ML estimates for real and hypothetical materials

Calculations on Cs2KZn2F7 in P21/c with ML-r2SCAN (remark: without LO-TO splitting) yield a top optical phonon of 474 cm⁻¹.
With ML-r2SCAN, we obtain for As4Ga3Tl in P-43m, cubic (remark: without LO-TO splitting) a top optical phonon of 243 cm⁻¹.